Estimates for ideal, clean interfaces

D0a TaNi3 (010)/hexagonal CrSb (10-10) interface
functional: ML-r²SCAN+rVV10
work of separation (WoS): 3.5 J/m²

I4/mmm Pt2Si(112) on Cmcm TiSi2(010)
functional: ML-r²SCAN+rVV10
work of separation (WoS): 3.21 J/m²

cubic CoGa (110)/cubic Rb2O (110) interface
functional: ML-r²SCAN+rVV10
remark: this method failed a lab check: work of separation
work of separation (WoS): 1.01 J/m²

B2 TiRe (110)/hexagonal Nb2GaC (10-10) interface
functional: ML-r²SCAN+rVV10
work of separation (WoS): 3.54 J/m²

hexagonal WC (10-11)/orthorhombic YSi (001) interface
functional: ML-r²SCAN+rVV10
work of separation (WoS): 2.89 J/m²

Zn(0001) on N-ended Ti3AlN(001) (antiperovskite structure)
functional: ML-r²SCAN+rVV10
remark: this method has passed no lab check, and failed one on pairs that react
interfacial cleavage energy: 1.93 J/m²

rhombohedral Ti5Al2C3 (0001)/cubic ScPd3 (110) interface
functional: ML-r²SCAN+rVV10
work of separation (WoS): 4.34 J/m²

Fd-3m ScNi2(111) on F-43m CdSe(110)
functional: ML-r²SCAN+rVV10
remark: this method failed a lab check: work of separation
work of separation (WoS): 2.09 J/m²

C49 ZrSi2 (010)/orthorhombic Ir3Si4 (100) interface
functional: ML-r²SCAN+rVV10
work of separation (WoS): 3.6 J/m²

hexagonal MnTe (0001)/hexagonal MoTe2 (0001) interface
functional: ML-r²SCAN+rVV10
work of separation (WoS): 0.23 J/m²

hexagonal Co (10-10)/cubic MgAg (110) interface
functional: ML-r²SCAN+rVV10
work of separation (WoS): 2.77 J/m²

tetragonal Mo2B (001)/fluorite-type PtIn2 (111) interface
functional: ML-r²SCAN+rVV10
work of separation (WoS): 2.68 J/m²